Rough figures, taken from calculations and perturbed at random.

For the Ge/Si(111) heterojunction with B on an interfacial Ge or Si site (1.95·10¹⁴ at./cm²), we find the approximate HSE energy for Ge-site substitution in the second atomic layer of Ge with respect to the main interfacial site to be 0.04 eV.
For reference, the approximate r²SCAN E(Si site, bulk Si$_{0.75}$Ge$_{0.25}$) − E(main interface site) for In in place of Ge or Si at the interface of Si0.75Ge0.25 on Si(001) (1.69×10¹⁴ per cm²) (remark: the alloy is an ordered stand-in) is about -0.11 eV.
What does approximate r²SCAN give for the ΔE (main interface site → interstitial site in bulk GaN) of interstitial F at the In$_{0.25}$Ga$_{0.75}$N/GaN(0001) interface (2.85·10¹⁴ at./cm²)? about 0.64 eV.
According to approximate r²SCAN, the energy with respect to the main interfacial site when replacing Ge in the first atomic layer of germanium for Bi in place of Ge at the interface of GaAs on Ge(001) (1.55×10¹⁴ per cm²) equals 0.01 eV.
The approximate HSE value of the energy on the Ga site in the third GaAs atomic layer relative to the main interface site for Sn incorporated on Ga or In sites at the In$_{0.25}$Ga$_{0.75}$As/GaAs(001) heterojunction interface (1.56·10¹⁴ at./cm²) is 0.01 eV.
With approximate HSE, the substitutional impurity energy in the bulk of the germanium, referenced to the principal interfacial site for the Ge/Si(111) heterojunction with Pb on an interfacial Ge or Si site (1.95·10¹⁴ at./cm²) is about 0.09 eV.
At the approximate HSE level, the E(Ga site, bulk Al$_{0.25}$Ga$_{0.75}$As) − E(main interface site) for Si incorporated on Al or Ga sites at the Al$_{0.25}$Ga$_{0.75}$As/GaAs(001) heterojunction interface (1.56·10¹⁴ at./cm²) is -0.06 eV.
Method: approximate HSE; property: E$_{rel}$ (Si site, Si$_{0.5}$Ge$_{0.5}$ atomic layer 2, main interface site = 0); structure: Al in place of Ge or Si at the interface of Si0.5Ge0.5 on Si(001) (1.69×10¹⁴ per cm²) (remark: the alloy is an ordered stand-in); value: about 0.02 eV.
